Machine-learning estimates, not calculations

compound, theory, remark, work of separation [J/m²]
KLaO2(10-14) [R-3m] on a BeS(110) [F-43m] substrate, surrogate r2SCAN+rVV10, -, 0.77
FeCo(110) [Pm-3m] on a ScNi2(100) [Fd-3m] substrate, surrogate r2SCAN+rVV10, -, 4
CuAl2(211) [I4/mcm] on a RuAl(110) [Pm-3m] substrate, surrogate r2SCAN+rVV10, -, 4.16
LiPd(10-10) [P-6m2] on a TaON(100) [P21/c] substrate, surrogate r2SCAN+rVV10, this method failed a lab check: work of separation, 1.55
VIr3(110) [Pm-3m] on a RbDyS2(10-11) [R-3m] substrate, surrogate r2SCAN+rVV10, this method failed a lab check: work of separation, 1.53
P63/mmc La(0001) on Pnma PtSi(011), surrogate r2SCAN+rVV10, -, 3.02
RhSi(111) [P213] on a DyH2(111) [Fm-3m] substrate, surrogate r2SCAN+rVV10, -, 2.98
P-6m2 MoP(10-10) on Fm-3m ZrN(100), surrogate r2SCAN+rVV10, -, 2.98
NiSi(011) [Pnma] on an Ag(111) [Fm-3m] substrate, surrogate r2SCAN+rVV10, -, 2.19
PrMg(111) [Pm-3m] on a CaTi2O4(001) [Cmcm] substrate, surrogate r2SCAN+rVV10, -, 1.81
Tm2O2S(0001) [P-3m1] on a Cr2O3(0001) [R-3c] substrate, surrogate r2SCAN+rVV10, -, 1.2
I4/mmm Pt2Si(112) on P6/mmm YB2(11-20), surrogate r2SCAN+rVV10, -, 3.46
Os(0001) [P63/mmc] on a TiTe2(0001) [P-3m1] substrate, surrogate r2SCAN+rVV10, -, 1.7
CaHCl(001) [P4/nmm] on an AlF3(11-20) [R-3c] substrate, surrogate r2SCAN+rVV10, -, 0.49
Th(100) [Fm-3m] on an AlGaN2(010) [Pmc21] [wurtzite (10-10)] substrate, surrogate r2SCAN+rVV10, this method failed a lab check: work of separation, 2.43
Ti2AlN(0001) [P63/mmc] on a SrCO3(101) [Pnma] substrate, surrogate r2SCAN+rVV10, this method failed a lab check: work of separation, 1.13
Ir2Si(010) [Pnma] on a NbB(010) [Cmcm] substrate, surrogate r2SCAN+rVV10, -, 5.24
In(001) [I4/mmm] on a BaI2(100) [Pnma] substrate, surrogate r2SCAN+rVV10, this method failed a lab check: work of separation, 0.23
SrTl(111) [Pm-3m] on a BaF2(111) [Fm-3m] substrate, surrogate r2SCAN+rVV10, this method failed a lab check: work of separation, 0.5
Ta2C(01-11) [P-3m1] on a Ti2AlN(0001) [P63/mmc] substrate, surrogate r2SCAN+rVV10, -, 4.48
P6/mmm LaGa2(10-12) on P4/mmm NbIr(110), surrogate r2SCAN+rVV10, -, 3.09
W(110) [Im-3m] on a FeAl6(100) [Cmcm] substrate, surrogate r2SCAN+rVV10, -, 4.24
Na2S(110) [Fm-3m] on an Ag2O(110) [Pn-3m] substrate, surrogate r2SCAN+rVV10, -, 1.12
P-3m1 PdTe2(0001) on P-6m2 NbN(10-12), surrogate r2SCAN+rVV10, -, 2.53
C(111) [Fd-3m] on a SiC(110) [F-43m] substrate, surrogate r2SCAN+rVV10, -, 5.83
CaZrO3(001) [Pnma] on a CuGaSe2(110) [I-42d] substrate, surrogate r2SCAN+rVV10, -, 0.98
ThIr5(10-10) [P6/mmm] on a CaCd2As2(10-11) [P-3m1] substrate, surrogate r2SCAN+rVV10, this method failed a lab check: work of separation, 2.18
I4/mmm In(001) on Fddd RuGa2(111), surrogate r2SCAN+rVV10, this method failed a lab check: work of separation, 1.71
Co2Si(100) [Pnma] on a Gd3GaO6(110) [Cmc21] substrate, surrogate r2SCAN+rVV10, this method failed a lab check: work of separation, 1.68
MnIr(112) [P4/mmm] on a ZrSi2(021) [Cmcm] substrate, surrogate r2SCAN+rVV10, -, 3.8
FeRh(100) [Pm-3m] on an InAs(100) [F-43m] substrate, surrogate r2SCAN+rVV10, this method failed a lab check: work of separation, 2.42
Fm-3m Al(110) on Pm-3m HoTl(110), surrogate r2SCAN+rVV10, -, 1.91